Estimated by a model fitted to DFT

Fm-3m NbC(100) on R3m Ga3PO7(11-20) by estimated r2SCAN+rVV10 (remark: this method failed a lab check: work of separation) => work of separation 1.63 J/m²
ScAs(100)/RhTe(10-11) by estimated r2SCAN+rVV10 => work of separation 1.57 J/m²
Zr<sub>3</sub>O(10-11)/Pd<sub>7</sub>Se<sub>2</sub>(001) by estimated r2SCAN+rVV10 => work of separation 4.28 J/m²
NbP(001)/NbB<sub>2</sub>(10-11) by estimated r2SCAN+rVV10 => work of separation 3.82 J/m²